Estimates, from a fitted model

Zn0.5Cd0.4Se0.6S0.5 possesses an ML-estimated band gap of 2.2 eV.
Specification: ML-estimated band gap of CsSbO(OH)4, 3.4 electronvolts
For Bi3Se2BrO11: ML-estimated fundamental gap ≈ 3.6 electron-volts
Ba2PdO4 shows an ML-estimated band-gap energy of around 0.9 electronvolts.
The standard ML-estimated band gap of FeP0.29V0.71O4 is 1.4 eV.
Nominal ML-estimated band gap of Ca2Cd(BO2)6: 5.23 eV
Room-temperature ML-estimated energy gap of Y2Tl2CoO5: 2.25 eV
For CuPd2S4, the room-temperature ML-estimated band gap energy is 0.54 eV.